Estimates, from a fitted model

# ML-estimated band-gap energy [electron-volts]; ML-estimated modulus of rigidity [GPa]; ML-estimated highest zone-center phonon frequency [cm⁻¹]; ML-estimated enthalpy of formation ΔH_f [eV/at.]; ML-estimated Debye temperature [kelvin]
I0.9Br0.1F5 3.88 7.4 680 -1.36 178
Fe1.91Mn0.09O3 (space group R-3c, rhombohedral) 2.09 79 648 -1.73 576
Zn0.97Fe0.03MoO4 (space group P2/c) 2.81 37.9 866 -1.95 368
In0.67Ga0.33P 1.75 38.9 355 -0.40 336
Sr3Y6Be2Zn2S16 2.93 35.9 514 -2.05 330
La2Ni2O5 2.09 58 655 -2.60 386
BaTiB3N5 2.41 70 1491 -1.36 563
Zn0.99Ga0.01Sb0.01S0.99 3.50 32.3 315 -1.04 341
GeNaSb 0.57 17.1 227 -0.25 229
ZnCdGaO4 2.85 44.9 657 -1.82 393
Ca3N2PPr 1.30 43.5 530 -1.28 388
CsNa2BiCl6 3.33 9.2 270 -1.68 177
Zn0.06Mg0.94SiP2 2.25 35.9 495 -0.54 446
P2Te2Se 1.17 18.7 350 -0.01 201
Bi2O1.2Te1.8 (space group R-3m) 0.36 21.5 361 -0.59 161
LiNiAsSe4 0.89 16.0 342 -0.46 213